Surrogate-model predictions

{"compound": "4H-SiC", "space_group": "P63mc", "system": "barium substituting for carbon next to an extra, interstitial cobalt atom", "method": "ML-estimated HSE06", "binding energy when E_F lies at mid-gap [eV]": 1.36}
{"compound": "monoclinic ZrO2", "system": "Fe_i interstitial beside scandium at a zirconium site", "method": "ML-HSE06", "fixed-charge binding energy for Sc_Zr(-1) + Fe_i(+1) → Sc_Zr–Fe_i(0) [eV]": 0.44}
{"compound": "rutile SnO2", "system": "Cr_i, q = +2", "method": "surrogate r2SCAN", "migration barrier [eV]": 1.01}
{"compound": "GaN", "space_group": "P63mc", "system": "Ag atom at an interstitial site with charge +1, wurtzite", "method": "ML-predicted r2SCAN", "activation energy for migration [eV]": 0.79}
{"compound": "θ-Al2O3", "space_group": "C2/m", "system": "B at an Al site next to a Si_Al substitution", "method": "ML-HSE06", "complex binding energy, B_Al(0) + Si_Al(-1) → B_Al–Si_Al(-1) [eV]": 0.67}
{"compound": "fluorite-type CaF2", "system": "migration of the vanadium interstitial, +5 charge state", "method": "surrogate DFT (r2SCAN)", "migration barrier [eV]": 2.51}
{"compound": "cubic BN", "system": "nearest-neighbor pair of W at a B site and Hf on the B site", "method": "ML-estimated HSE06", "remark": "shallow levels aren't counted", "ε(+3/+2) referenced to the valence band edge [eV]": 1.73}
{"compound": "ZnTe", "system": "As_Te–V_Te pair carrying total charge +1, zinc-blende", "method": "surrogate r2SCAN", "migration enthalpy [eV]": 1.56}